Provenance: each value below was estimated by a machine-learned model emulating the named method, and none was calculated or measured. Some random noise has been added.

The ML-HSE data give the binding energy (positive if they attract) (between neutral defects) for the Ru–P complex (RuCd–PTe) in CdTe as 1.30 eV.
Based on ML-HSE, the E_b (> 0 is attractive) for neutral defects for an oxygen monovacancy paired with an iron interstitial defect in quartz-type germanium dioxide is estimated at 1.93 eV.
For the (Bi(O) + V(O)) complex in IGZO (P2/m, monoclinic, chemically ordered alloy), the pairing energy for neutral pair from neutral constituents (positive if bound) expected from ML-HSE is 1.6 eV.
If ML-HSE is used for interstitial Co next to interstitial Pd in alpha-SnO (P4/nmm), the resulting pair binding energy (neutral pair from neutral constituents, energy released on pairing) is 1.45 eV.
What does ML-HSE give for the binding energy (positive if they attract) (between neutral defects) of the complex formed by calcium incorporated on the cadmium sublattice and manganese at an interstitial site in zinc blende CdTe? 0.63 eV.
The value we adopt for the ML-HSE pair binding energy (neutral charge states, negative if unbound) of the nearest-neighbour pair of a single W vacancy and In on the W sublattice in 1L-WS<sub>2</sub> is 1.03 eV.
The short answer is that the ML-HSE complex binding energy (neutral pair from neutral constituents, positive means attraction) for a pair made of interstitial C and interstitial vanadium in wurtzite gallium(III) nitride (P63mc) is about 3.2 eV.
